# ML estimates for known or invented materials (not first-principles results)

We ran ML-r2SCAN with hybrid band edges on amorphous Dy0.8Hf0.2O1.6 on SiGe (remark: a learned potential made the glass; this method failed a lab check; 4f levels left out) and found that its conduction band offset (barrier for electrons) is 2.0 eV.

We ran ML-r2SCAN+rVV10 on amorphous NbGeSiTaOx (Nb:Ge:Si:Ta = 38:34:20:8) (remark: a learned potential made the glass) and found that its elastic modulus is 57 GPa.

We ran ML-r2SCAN+rVV10 with HSE06 band edges on the Pd(111)–olivine-structured BeAl2O4(101) interface and found that its n-type Schottky barrier is 5.3 eV.

We ran ML-r²SCAN on amorphous Si64B36 oxynitride with 8% N (remark: a learned potential made the glass) and found that its static relative permittivity εr is 3.8.

When Cu2H16C12N3Cl5 (Amm2) is calculated with ML-r2SCAN+rVV10, the formation energy is -0.2 eV per atom.

We ran ML-r²SCAN on V4Ge3Bi6B6As5 (Fmm2) and found that its formation energy is -0.1 eV per atom.

We ran ML-r²SCAN on the (100) facet of Mg15CuHf8O32 (P1) and found that its γ_surf is 1.2 J/m2.

When the CaHfO3/PbHf0.5Zr0.5O3 interface, (001) orientation, at the in-plane lattice constant of GdAlO3 is calculated with an ML model of a dielectric-dependent hybrid + SOC (remark: this method failed a lab check), the CBO (PbZr0.5Hf0.5O3 relative to CaHfO3) is -2.5 eV.

We ran ML-r2SCAN+rVV10 with HSE06 band edges on a NaCl(100) (Fm-3m)/NdSF(001) (P4/nmm) heterostructure (remark: 4f levels left out) and found that its VBO (NaCl relative to NdSF) is -1.8 eV.

When the (112) surface of RuSiO4 (Pmma) is calculated with ML-r²SCAN, the γ_surf is 1.3 J/m2.

We ran an ML model of the study of adsorption in HSE06 (starting from r2SCAN+rVV10's structures) on the (213) surface of Y10Zn25Si3Ge2 (I-42m) and found that its ΔE_O* (HSE06) is -2.1 eV.

When Hf4Mo2C5 (C2/m) is calculated with ML-PBEsol, the estimated bandgap is 0.0 eV.